# Output of a DFT surrogate for materials that may not exist (not first-principles results)

Compound, Symmetry, Functional, Predicted band gap [eV]
In2BaO4, "P21/c, monoclinic", ML-TASK, 2.75